Estimates for ideal, clean interfaces

formula & theory & remark & work per unit area to separate the interface into two free surfaces [J m⁻²] \\
\hline
tetragonal Sn(110)/hexagonal CdSe(10$\bar{1}$0) & surrogate r2SCAN+rVV10 & this method failed a lab check: work of separation & 0.58 \\
monoclinic NdSe$_2$(100)/cubic SrZrO$_3$(100) & surrogate r2SCAN+rVV10 & - & 1.09 \\